Estimated by a model fitted to DFT

Within ML-HSE06, the nearest-neighbour pair of Mn occupying one In site and H at an interstitial site in crystalline InGaZnO4, with Ga and Zn ordered in rows (remark: shallow levels aren't counted) is found to have a thermodynamic +2/+1 level above the valence band of 0.46 eV.

Within estimated HSE06, the Lu_Zn-V_Te pair in zinc-blende ZnTe (remark: shallow levels aren't counted) is found to have a position of the 0/-1 level above the VBM of 2.04 eV.

Strontium at a hafnium site paired with a Na_i interstitial in ferroelectric orthorhombic HfO2 was studied in ML-predicted HSE06 (remark: shallow levels aren't counted), where its +1/-1 thermodynamic level (from VBM) equals 1.07 eV.

The Hf_B-V_B pair in cubic BAs was studied in estimated HSE06 (remark: shallow levels aren't counted), where its transition level above valence band (0/-1) equals 0.82 eV.

Within surrogate HSE06, an extra Li atom between lattice sites as a nearest neighbour of a single Cu interstitial in diamond cubic Si (Fd-3m) (remark: shallow levels aren't counted) is found to have a transition level for +1/0 relative to the VBM of 0.93 eV.

Substitutional sodium on the gallium sublattice next to a V_Ga vacancy in beta-Ga2O3 was studied in surrogate HSE06 (remark: shallow levels aren't counted), where its energy of the -4/-5 transition above the valence band top equals 2.88 eV.

S at a site normally held by C immediately neighbouring the S_C substitutional defect in beta-SiC was studied in ML-HSE06 (remark: shallow levels aren't counted), where its E(+3/+2) − E_VBM equals 1.8 eV.

Zn occupying one Ge site adjacent to P at a site normally held by Ge in α-quartz GeO2 (P3121) was studied in ML-HSE06 (remark: shallow levels aren't counted), where its 0/-1 charge-state transition energy above the VBM equals 1.92 eV.

The Sc_Si-H_i complex in α-quartz SiO2 was studied in ML-HSE06 (remark: shallow levels aren't counted), where its 0/-2 thermodynamic level (from VBM) equals 6.35 eV.

Within ML-estimated HSE06, F on the O sublattice adjacent to the In-on-Al substitution in theta-Al2O3 (remark: shallow levels aren't counted) is found to have a (+1/-1) level measured from the valence band maximum of 5.37 eV.

A complex of Al at a Si site and substitutional Be on the Si sublattice in β-Si3N4 was studied in surrogate HSE06 (remark: shallow levels aren't counted), where its (0/-1) level measured from the valence band maximum equals 0.58 eV.

A complex of the Mn_i defect and one Cd atom in place of a host Ga atom at nearest-neighbour separation in α-GaN was studied in ML-estimated HSE06 (remark: shallow levels aren't counted), where its 0/-1 thermodynamic level (from VBM) equals 2.9 eV.